# Machine-learning estimates (not calculations)

At the ML-r²SCAN+rVV10 level, MgO(100) (Fm-3m) deposited on HoHg(100) (Pm-3m) (remark: this method failed a lab check) shows an interface separation energy of 1.26 J m⁻².